Surrogate-model predictions

Task: estimate the surrogate DFT (r2SCAN) result for Co migration by the vacancy mechanism in SiC (space group P63mc) (4H, on C's site, paired with a vacancy of C, charge +1).
Answer: migration barrier 4.81 eV